Crystal & Method & Remark & Static dielectric constant ε$_0$ \\
\hline
glassy 85.1ZnO·12.1Ga$_2$O$_3$·2.9In$_2$O$_3$ & ML-r²SCAN & a learned potential made the glass & 12 \\
glassy Si$_{0.7}$B$_{0.16}$Y$_{0.08}$Al$_{0.06}$O$_{1.463}$N$_{0.258}$ & ML-r²SCAN & a learned potential made the glass & 5.4 \\
amorphous Ta58Si42 oxynitride with 13% N & ML-r²SCAN & a learned potential made the glass & 11 \\
glassy Ge$_{15}$Sb$_{19}$Te$_{26}$S$_{40}$ & ML-r²SCAN & a learned potential made the glass & 18 \\
glassy 62.6In$_2$O$_3$·24.4SiO$_2$·13SnO$_2$ & ML-r²SCAN & a learned potential made the glass & 14 \\
glassy 72.4B$_2$O$_3$·27.6WO$_3$ & ML-r²SCAN & a learned potential made the glass & 4.8 \\
glassy 75.7SnO$_2$·13In$_2$O$_3$·11.3GeO$_2$ & ML-r²SCAN & a learned potential made the glass & 15 \\
glassy 89.5ZrO$_2$·10.5Ta$_2$O$_5$ & ML-r²SCAN & a learned potential made the glass & 23 \\